a-Sb29Te7Se57S7
functional: ML-r²SCAN+rVV10
remark: a learned potential made the glass
mass density: 5.03 g/cm³

a-In11P6S83
functional: ML-r²SCAN+rVV10
remark: a learned potential made the glass
mass density: 2.59 g/cm³

a-(SnO2)0.793(SiO2)0.12(Al2O3)0.054(In2O3)0.033
functional: ML-r²SCAN+rVV10
remark: a learned potential made the glass
mass density: 5.90 g/cm³

a-(ZnO)0.528(SiO2)0.348(Ga2O3)0.124
functional: ML-r²SCAN+rVV10
remark: a learned potential made the glass
mass density: 4.23 g/cm³

a-(Y2O3)0.642(Bi2O3)0.193(WO3)0.165
functional: ML-r²SCAN+rVV10
remark: a learned potential made the glass
mass density: 6.25 g/cm³

amorphous P41Te35Sn24
functional: ML-r²SCAN+rVV10
remark: a learned potential made the glass
mass density: 5.09 g/cm³

a-(SnO2)0.589(Ga2O3)0.111(HfO2)0.156(WO3)0.144
functional: ML-r²SCAN+rVV10
remark: a learned potential made the glass
mass density: 6.78 g/cm³

amorphous 40.1Al2O3–54MgO–5.8Na2O (mol%)
functional: ML-r²SCAN+rVV10
remark: a learned potential made the glass
mass density: 2.92 g/cm³

a-(P2O5)0.87(Lu2O3)0.13
functional: ML-r²SCAN+rVV10
remark: a learned potential made the glass
mass density: 3.03 g/cm³

amorphous As30Ge32Te28Se10
functional: ML-r²SCAN+rVV10
remark: a learned potential made the glass
mass density: 5.12 g/cm³

amorphous Al83Ca9As8 oxide
functional: ML-r²SCAN+rVV10
remark: a learned potential made the glass
mass density: 3.29 g/cm³

a-Al0.56Si0.32La0.12O0.511N0.766
functional: ML-r²SCAN+rVV10
remark: a learned potential made the glass
mass density: 3.64 g/cm³

amorphous Zn71In14Ga9Sn6 oxide
functional: ML-r²SCAN+rVV10
remark: a learned potential made the glass
mass density: 5.87 g/cm³

a-(ZnO)0.564(SnO2)0.41(Ga2O3)0.026
functional: ML-r²SCAN+rVV10
remark: a learned potential made the glass
mass density: 6.14 g/cm³

a-Sb43Se22S35
functional: ML-r²SCAN+rVV10
remark: a learned potential made the glass
mass density: 4.62 g/cm³

a-(Nb2O5)0.79(P2O5)0.21
functional: ML-r²SCAN+rVV10
remark: a learned potential made the glass
mass density: 3.78 g/cm³